# Neural-network predictions for materials that may not exist

According to ML-HSE06, a (211) slab of potassium hydrogen sulfide (KSH) (I4/m, #87) (from the bulk band edges) has an ionization potential of 5.32 eV.
According to ML-HSE06 + spin-orbit coupling, the GaAsSb (Sb fraction 0.75)/GaSb interface, (110) orientation, at the in-plane lattice constant of GaP (remark: this method failed a lab check) has an electron barrier from the first layer into the second of 0.02 eV.